Surrogate-model predictions for materials that may not exist.

Calculations on Mg5Pd6Ga (Immm) with ML-r2SCAN yield a product of resistivity and mean free path of 9.9 ×10⁻¹⁶ Ω m².
With ML-r2SCAN, we obtain for PdGa6Al (C2/m) a color coordinate L* of 88.3.
Calculations on Sc6CaSb2 (P-62m) with ML-r2SCAN yield an Im ε_inter at ħω = 0.5 eV of 33.5.
Calculations on Si substituting for B in boron nitride (BN) (Pnma) with ML-DD-RSH-CAM (remark: further charges may be stable) yield an E_c − ε(1-/0) of 2.02 eV.
With ML-r2SCAN, we obtain for Sc6Ru8Rh8Si7 (Fm-3m) a tensile modulus of 237 GPa.
With ML-r²SCAN with HSE06's shift, we obtain for non-crystalline strontium lutetium aluminum oxynitride (Lu/(Sr+Lu+Al) = 0.46, Al/(Sr+Lu+Al) = 0.05, N/(N+O) = 0.61) (remark: a learned potential made the glass; this method failed a lab check) a refractive index n at λ = 633 nm of 2.279.
Calculations on CaRh2P2 (P3_221) with ML-r2SCAN yield a maximum TSM electromechanical coupling k² of 7.4 %.
With ML-r²SCAN shifted to the HSE06 gap + SOC, we obtain for ordered SiSe0.5S1.5 (P-6m2) a refractive index n_c at 589 nm of 2.17.
Calculations on V4C2SbS (P-6m2) with ML-r2SCAN yield a reflectivity for light of wavelength 450 nm of 43.4 %.
Calculations on Sr3Cu4Au2 (C2/m) with ML-r2SCAN yield an average volume per atom of 23.0 Å³ per atom.
Calculations on RbH(110) covered by ThIr5(0001) with ML-r²SCAN+rVV10 yield a d_min (film–substrate) of 1.66 angstrom.
Calculations on Ba2BeGaN (P4/mmm) with ML-r2SCAN yield an average sound velocity of 2.39 km s⁻¹.
With ML-r2SCAN, we obtain for MgMnNi6 (P4/mmm) a resistivity–mean free path product along the worst axis of 11.7 ×10⁻¹⁶ Ω m².
With ML-r2SCAN, we obtain for Ti4Co3Ni (R-3m) a dip reflectance of 44.6 %.
With ML-r²SCAN shifted to the HSE06 gap, we obtain for Ag3SbI2F6 (C2/m) an estimated E_onset − E_g of 0.563 eV.
Calculations on La3Rh2Cu9 (Immm) with ML-r2SCAN yield an Im ε_inter at ħω = 1.25 eV of 31.9.